Surrogate-model predictions (not first-principles results).

We ran ML-r2SCAN+rVV10 on Sr$_6$La$_6$Ge$_4$Te$_3$Ir$_2$S$_3$ (space group P1) and found that its electronic DOS at the Fermi energy is 0.26 per eV per atom.

We ran ML-r2SCAN on Pd$_4$Mo$_3$TaSc$_4$ (space group P$\bar{6}$2m) and found that its electronic DOS at the Fermi energy is 0.70 per eV per atom.

When Mg$_2$CuTa (space group P4/mmm) is calculated with ML-r2SCAN, the electronic DOS at the Fermi energy is 0.42 per eV per atom.

We ran ML-r2SCAN+rVV10 on YPdS$_5$ (space group Cmcm) and found that its electronic DOS at the Fermi energy is 0.21 per eV per atom.

When Ti9Cr3Ir2Pt3Rh3 (space group Pmm2) is calculated with ML-r2SCAN, the electronic DOS at the Fermi energy is 0.46 per eV per atom.

When MnAl4 (space group Cm) is calculated with ML-r2SCAN, the electronic DOS at the Fermi energy is 0.33 per eV per atom.

We ran ML-r2SCAN+rVV10 on In$_2$TeBi$_3$ (space group P2$_1$/m) and found that its electronic DOS at the Fermi energy is 0.41 per eV per atom.

We ran ML-r2SCAN on Mg$_3$CuAg$_2$ (space group R$\bar{3}$m) and found that its electronic DOS at the Fermi energy is 0.28 per eV per atom.

We ran ML-r2SCAN on MgAg4Al (space group Amm2) and found that its electronic DOS at the Fermi energy is 0.27 per eV per atom.

We ran ML-r2SCAN on V$_4$TiY (space group Pmm2) and found that its electronic DOS at the Fermi energy is 1.1 per eV per atom.

We ran ML-r2SCAN on InMg$_5$Sc$_6$ (space group Immm) and found that its electronic DOS at the Fermi energy is 0.9 per eV per atom.

When NiGa$_8$Zn$_{15}$ (space group I4/mmm) is calculated with ML-r2SCAN, the electronic DOS at the Fermi energy is 0.27 per eV per atom.

We ran ML-r2SCAN on Ga$_8$ScLa$_7$Si$_7$ (space group C2/m) and found that its electronic DOS at the Fermi energy is 0.40 per eV per atom.

We ran ML-r2SCAN on Al$_5$FeEu (space group P4/mmm) and found that its electronic DOS at the Fermi energy is 0.42 per eV per atom.

We ran ML-r2SCAN on GaRuZrSc (space group P4mm) and found that its electronic DOS at the Fermi energy is 0.30 per eV per atom.

We ran ML-r2SCAN on La5Al3Ni12Pt12 (space group P-6) and found that its electronic DOS at the Fermi energy is 0.59 per eV per atom.

When Ag$_3$MgLa$_2$ (space group Fmmm) is calculated with ML-r2SCAN, the electronic DOS at the Fermi energy is 0.8 per eV per atom.

When V5Zn (space group Cmmm) is calculated with ML-r2SCAN, the electronic DOS at the Fermi energy is 0.9 per eV per atom.

When Mg$_2$IrRhLa$_4$ (space group P2/m) is calculated with ML-r2SCAN+rVV10, the electronic DOS at the Fermi energy is 0.8 per eV per atom.

We ran ML-r2SCAN on NiPd$_3$Ti$_4$ (space group Pmmm) and found that its electronic DOS at the Fermi energy is 0.9 per eV per atom.

When Bi$_4$Sn$_4$Ca$_9$ (space group P1) is calculated with ML-r2SCAN+rVV10, the electronic DOS at the Fermi energy is 0.16 per eV per atom.

When In$_8$V$_9$Al$_{13}$Y$_6$Ca$_6$ (space group P$\bar{6}$m2) is calculated with ML-r2SCAN, the electronic DOS at the Fermi energy is 0.42 per eV per atom.

When InFe$_3$Si$_3$Ni$_4$Mo$_3$ (space group P3m1) is calculated with ML-r2SCAN+rVV10, the electronic DOS at the Fermi energy is 0.47 per eV per atom.

We ran ML-r2SCAN on Au$_2$Al$_4$Nb$_9$MgLa$_2$ (space group P1) and found that its electronic DOS at the Fermi energy is 0.9 per eV per atom.